Estimates, from a fitted model

# ML-estimated static dielectric constant; ML-estimated tensile modulus [GPa]; ML-estimated Debye temperature [kelvin]; ML-estimated band gap [electron volts]; ML-estimated modulus of rigidity [GPa]
RbGaO2: 9, 85, 342, 4.88, 32.8
Sr0.9Ba0.1CO3 [Pnma, #62]: 8, 74, 398, 6.48, 30.4
ReH4: 10, 81, 344, 3.67, 33.2
EuLaNbO6: 24, 149, 380, 3.45, 57
Sr0.3Ca0.7Ti2PbO6: 350, 173, 432, 3.44, 71
TiAg6SO8: 13, 56, 251, 1.76, 21.2
CsTaO3: 130, 102, 264, 3.86, 40.2
Na3Mn2SbS6: 14, 45.5, 276, 1.86, 18.4
KGaPdO4: 7.9, 75, 326, 1.89, 28.4
La3Fe5Sb2O17: 23, 174, 454, 2.11, 65
K2MgTiO4: 8, 74, 411, 4.90, 28.3
CsLaSNb2O10: 22, 84, 330, 3.61, 33.3
SrNaCrS4: 11, 36.5, 254, 1.61, 14.4
LiTl3W2O8 [P63mc]: 14, 33.6, 175, 3.82, 12.9
Sr4Pb6O12Te: 21, 53, 212, 2.82, 20.6
CeGeO3: 14, 135, 395, 2.57, 51
CaMg(GeO3)2: 9, 154, 519, 5.44, 62
NiPd2F10: 4.9, 65, 317, 2.24, 26.9
Hg2S: 17, 28.4, 109, 1.46, 10.7
Ir0.47Cr0.53O2: 17, 262, 531, 0.66, 102
Pb0.2Cd0.8F2: 11, 78, 290, 6.09, 29.5
SiCu2O4: 7.6, 143, 479, 2.60, 54
Ba5Nb2Sb2O15: 24, 164, 398, 3.70, 64
LiCd2InSe4: 9, 39.8, 199, 2.20, 15.0
AlHGeO4 [I-4, #82]: 5.8, 102, 500, 6.06, 40.3
Ba2Ho0.97Ce0.018Sm0.03NbO6.036: 40, 206, 434, 3.80, 82
Ca2ZrSnO6: 20, 217, 558, 4.44, 88
YbBa2PO6: 19, 161, 394, 4.02, 62
CoZn2InO5: 11, 157, 434, 2.22, 58
CsH4Mo3C3ON3: 8, 51, 281, 2.38, 20.0
Ba5Ta2V2O15 [P-3m1, #164]: 20, 122, 344, 3.30, 47.5
CsNbSeO6: 17, 68, 293, 3.55, 26.6